Rough figures, taken from calculations and perturbed at random

{"compound": "corundum (Al2O3)", "system": "Ga_Al–Hf_Al complex", "method": "approximate DFT-HSE06", "remark": "some electrons of Ga_Al–Hf_Al(-3) may be the host's own", "transition level above valence band (-1/-3) [eV]": 8.08}